Calculated results with some random noise added

| compound | symmetry | case | functional | remark | result |
|---|---|---|---|---|---|
| quartz-type GeO2 | - | Si on Ge's site next to Y on Ge's site | approximate HSE06 | Si_Ge–Y_Ge can rearrange into a lower defect; Y_Ge can rearrange into a lower defect | pair binding energy at total charge 0 -0.38 eV |
| 4H-SiC | P63mc | Al on Si's site next to a vacancy of Si | approximate HSE06 | Al_Si–v_Si can rearrange into a lower defect; v_Si can rearrange into a lower defect | energy gain upon Al_Si(-1) + v_Si(-2) → Al_Si–v_Si(-3) -0.83 eV |
| HfSiO4 | I41/amd | Y-on-Hf substitution directly beside P on the Si sublattice | approximate HSE06 | - | binding energy (positive if they attract) (between neutral defects) 6.49 eV |
| diamond-cubic Ge | - | complex of a single As atom replacing Ge and P at a site normally held by Ge at nearest-neighbour separation | approximate HSE06 | - | binding energy (positive if they attract) (As_Ge(+1) + P_Ge(+1) + 2 e⁻ → As_Ge–P_Ge(0)) 0.35 eV |